Estimates, from a fitted model

Columns: ML-estimated highest Γ-point phonon frequency [cm⁻¹]; ML-estimated bulk modulus [GPa]
Rb2NbPtCl9 | 380 14.3
CaMn(NO3)2 | 1400 48.6
Er4Ni3O10 | 610 169
Rb2La2Hf3O10 | 750 118
Nb3Sb5 | 250 113
FSbS (C2/c) | 410 25.3
NiCdF4 | 490 103
Mg1.54Fe0.46SiO4 | 990 137
TiFeBi0.84Nd0.16PbO6 | 710 99
TlSbS3 | 360 23.8
Li3TmB2O6 | 1400 87
NaC2AuN2 | 2200 18.1
In2NiRuS6 | 380 72
NiSnSe | 240 98
CsNbTi3O9 | 930 100
CaAlGeH | 1200 49.5